Surrogate-model predictions

compound; space group; system; method; remark; result
wurtzite ZnO; -; niobium replacing a zinc atom beside aluminum at a zinc site; ML-estimated HSE06; shallow levels aren't counted; E(+4/+3) − E_VBM 1.16 eV
α-quartz SiO2; -; P replacing a Si atom paired with a Li_i interstitial; ML-HSE06; shallow levels aren't counted; +2/0 level, VBM-referenced 4.31 eV
4H-SiC; P63mc; Pd on Si's site next to vanadium (V, which isn't a vacancy) on Si's site; ML-estimated HSE06; shallow levels aren't counted; (2-/3-) defect level above the top of the valence band 2.99 eV
alpha-GaN; -; B_Ga-Cl_N complex; ML-predicted HSE06; shallow levels aren't counted; energy of the +2/0 transition above the valence band top 2.94 eV
Si-I; -; Cr in an interstitial position next to vanadium in an interstitial position; estimated hybrid DFT (HSE06); shallow levels aren't counted; (0/1+) thermodynamic transition level above the valence band edge 1.06 eV
zinc-blende ZnS; -; first-neighbour pair formed by Si on the S sublattice and the Al_Zn substitutional defect; estimated HSE06; shallow levels aren't counted; +1/0 charge-state transition energy above the VBM 0.98 eV
alpha-Al2O3; R-3c; extra, interstitial beryllium atom next to an extra, interstitial chlorine atom; ML-estimated HSE06; shallow levels aren't counted; transition level above valence band (+1/-1) 6.5 eV
wurtzite AlN; -; first-neighbour pair formed by Na substituting for Al and Zn occupying one Al site; ML-estimated HSE06; shallow levels aren't counted; energy of the -2/-3 transition above the valence band top 2.64 eV
2H-WSe2; P63/mmc; Ti at a W site paired with interstitial F; ML-HSE06; shallow levels aren't counted; ε(-1/-2) referenced to the valence band edge 0.69 eV
tetragonal SrTiO3; -; Si_Sr-V_O complex; surrogate HSE06; shallow levels aren't counted; +4/+2 ionization level above the VBM 2.97 eV
alpha-quartz GeO2; P3121; magnesium atom occupying a germanium site next to a Sc_Ge substitution; surrogate HSE06; shallow levels aren't counted; location of ε(0/-1) above the valence band edge 2.27 eV
monoclinic ZrO2; -; 1NN complex of a single Zr vacancy with N on the O sublattice; ML-HSE06; shallow levels aren't counted; E(0/-2) − E_VBM 2.83 eV
BN; F-43m; chromium atom at an interstitial site beside tantalum in place of one boron atom; surrogate HSE06; shallow levels aren't counted; +3/+2 charge-state transition energy above the VBM 1.97 eV
2H-WS2; P63/mmc; nearest-neighbor pair of a vacancy on the S site and an Al atom occupying a W site; ML-HSE06; shallow levels aren't counted; transition level above valence band (-1/-2) 0.5 eV
bixbyite In2O3; Ia-3; complex of Ca on the In sublattice and one Ca atom in place of a host In atom at nearest-neighbour separation; ML-HSE06; shallow levels aren't counted; -1/-2 level relative to the VBM 1.41 eV
Hf0.5Zr0.5O2 in hafnia's polar orthorhombic form, with Hf and Zr in alternate (001) planes; -; vacancy of O next to interstitial N; estimated HSE06; shallow levels aren't counted; transition level for +5/+4 relative to the VBM 1.24 eV